# Approximate values from a learned model for possibly hypothetical materials

When ThH2Po [Pmmn] (at 300 K) is calculated with ML-DFT (r2SCAN), the isotopically pure lattice thermal conductivity is 7.1 W/(m K).
When ZrAl$_{4}$ [P4/mcc] is calculated with ML-r2SCAN+rVV10 (remark: without LO-TO splitting), the maximum zone-center phonon frequency (no LO-TO splitting) is 380 cm^-1.